Machine-learning estimates for possibly hypothetical materials (not simulated directly):

When the Si/Si0.15625Ge0.71875Sn0.125 interface (substrate: Si(001)) is calculated with ML-HSE06+SOC (remark: this method failed a lab check), the barrier height for electrons going from Si to Si0.15625Ge0.71875Sn0.125 is 0.20 eV. When Ba3In8Ni12Pt4O9 (C2/m) is calculated with ML-r²SCAN, the plasma frequency ωp is 2.01 eV. When TlAgCd6O8 (#38) is calculated with ML-r²SCAN, the shear modulus is 23.2 GPa. When O2TeS (P-4m2) is calculated with ML-r²SCAN+rVV10, the conduction-band effective mass is 0.40 m0. We ran ML-RPBE on the (110) face of BaGa2B2O7 (#63) and found that its DFT-RPBE adsorption energy E_ads of N is 2.48 eV. When the Al0.125Ga0.875As0.75Sb0.25/Zn0.9375Mg0.0625S0.125Se0.875 interface (substrate: GaAs(001)) is calculated with ML-HSE06+SOC (remark: this method failed a lab check), the barrier height for holes going from Al0.125Ga0.875As0.75Sb0.25 to Zn0.9375Mg0.0625S0.125Se0.875 is 1.38 eV. When GdSmO3 (#185) is calculated with ML-r²SCAN (remark: 4f levels left out), the estimated band gap Eg is 3.66 eV. When Np2CN2 (#164) is calculated with ML-r²SCAN, the formation energy from the elements is -1.08 eV per atom. When the GaP/ZnSSe (75% Se) interface (substrate: Ge(001)) is calculated with ML-HSE06+SOC (remark: this method failed a lab check), the barrier height for holes going from GaP to ZnS0.25Se0.75 is 0.63 eV. We ran ML-r²SCAN on Mg2Ir4GeCr3 (#115) and found that its formation energy from the elements is -0.28 eV per atom. We ran ML-r²SCAN on Zr66Si24Ti10 glass (remark: a learned potential made the glass) and found that its density ρ is 5.86 g cm⁻³. When the BaSnO3/La0.5Y0.5ScO3 interface (substrate: SrZrO3(001)) is calculated with an ML model of a dielectric-dependent hybrid+SOC (remark: this method failed a lab check), the barrier height for holes going from BaSnO3 to La0.5Y0.5ScO3 is -0.54 eV. We ran ML-r²SCAN with hybrid band edges on a 4H-SiC channel with an a-Ta2O5 dielectric (remark: a learned potential made the glass; this method failed a lab check) and found that its conduction-band offset ΔEc (Ta2O5 relative to 4H-SiC) is 0.35 eV. When Li2AgSrSe4 (#121) is calculated with ML-r²SCAN, the shear modulus is 16.2 GPa. When TiGe2O6 (P42/mnm) is calculated with ML-r²SCANh, the formation energy from the elements is -2.32 eV per atom. When Sr7Ca (#225) is calculated with ML-r²SCAN, the estimated band gap Eg is 0.00 eV.